These calculated values have been blurred a little, so none is exact

approximate r2SCAN run on ZnSe (space group F-43m), interstitial N atom in charge state +1, zinc-blende, unpaired electrons: 2 (remark: If the spin changes on the way, to 0 unpaired electrons, the barrier in r2SCAN could be as low as 0.99 eV; If the spin changes on the way, to 0 unpaired electrons, the barrier in HSE06 could be as low as 1.06 eV; In r2SCAN, in the smaller cell, this record's own spin lies at only 0.99 eV at the highest saddle of the path with 0 unpaired electrons) finished: migration barrier (in all three dimensions) = 1.62 eV